Surrogate-model predictions (not simulated directly):

[ML-DFT-r2SCAN] Ca2 Ga2 La1 O8 Y1 (P1, triclinic): estimated band gap Eg = 4.48 eV
[ML-r2SCANh] Cd8 Ge4 P16 Sn3 Zr1 (I-4, tetragonal): estimated band gap Eg = 1.76 eV
[ML-r2SCAN+rVV10] C12H36I4O6As6Zn (R-3, rhombohedral): estimated band gap Eg = 3.37 eV
[ML-DFT-r2SCAN] potassium zirconium titanium nitride (KZr2TiN4) (R-3m, rhombohedral): estimated band gap Eg = 0.00 eV